All values below are estimates from a machine-learned model of what the named method would give, not calculations or measurements. Some random noise has been added.

The segregation energy (dopant energy at the best interface site minus that inside the semiconductor) obtained with ML-predicted r2SCAN for an interface between TiN and Ge(001) containing the S interstitial (remark: an idealized interface) is -4.62 eV.
Turning to a dopant-vacancy complex of composition B4V in Ge with the H interstitial attached, the ML-predicted HSE06 attachment energy (one extra neutral interstitial joining a neutral cluster, positive if bound) amounts to 3.4 eV.
System: the BeSn2V cluster in Si (remark: all defects neutral); functional: ML-predicted HSE06; total binding energy: 3.1 eV.
Property: best-site segregation energy (interface minus semiconductor interior); system: one Zn atom in place of a host Si atom placed at the TiAl2-on-Si(111) interface (remark: an idealized interface); ML-predicted r2SCAN value: -2.5 eV.
If you need the defect-defect binding energy for the nearest-neighbour configuration of Au substituting for W and a single As atom replacing W in WS2 (P63/mmc) (remark: all defects neutral), ML-predicted HSE06 gives about 0.73 eV.
What does ML-predicted r2SCAN give for the relaxed separation work of the Al(001)/aluminium diboride-type MgB2(10-11) junction incorporating 0.50 ML of B (remark: not checked against measurements)? 2.28 J/m².
Entry for Ag(111) on WSi2(001) (molybdenum disilicide structure) with O impurities at 6.1e14 cm⁻² where the two meet (remark: this method has passed no lab check, and failed one on pairs that react): ML-predicted r2SCAN+rVV10 interfacial work of separation = 1.11 J/m².
With exchange and correlation described by ML-predicted r2SCAN, the bulk-to-interface transfer energy (dopant energy at the best interface site minus that in the semiconductor) for the amorphous Sc0.9Al0.1O1.5/Si(001) heterointerface hosting a substitutional Sb atom (remark: an idealized interface; a learned potential made the glass) is about -0.39 eV.
Within the ML-predicted HSE06 approximation, the neutral-pair binding energy for the first-neighbour pair formed by an extra O atom between lattice sites and Ag at an interstitial site in Si (Fd-3m) takes the value 0.57 eV.
The table lists the ML-predicted r2SCAN+rVV10 work of separation for the Cu(111)/lithium niobate-type LiNbO3(11-20) stack with Si at an areal density of 6.1 nm^-2 between the layers (remark: this method failed a lab check: a work of adhesion's change between two substrates) as 1.1 J/m².
With the ML-predicted r2SCAN functional, the bulk-to-interface segregation energy for an interstitial Ni atom at the interface that SiGe(110) forms with Na (remark: an idealized interface) works out to -0.7 eV.
The ML-predicted HSE06 data give the binding energy (drop in energy from two distant neutral defects to one neutral pair) for the nearest-neighbour pair of Te occupying one Si site and the Cl_i defect in silicon as 0.3 eV.
Here the impurity-modified work of separation for an interface holding 7.7 atoms/nm² of N between NiAl(110) and TiO2-ended SrTiO3(001) (cubic perovskite structure) (remark: this method failed a lab check: a work of adhesion's change between two substrates) is given by ML-predicted r2SCAN+rVV10 as 2.13 J/m².
